# Estimates from a network trained on simulations for possibly hypothetical materials

crystal, space group, theory, estimated band gap [eV]
Mn-Ga compound MnGa3, Pm-3m, ML-r2SCAN+rVV10, 0.00
PtTh2O6, C2/c, ML-DFT-r2SCAN, 2.25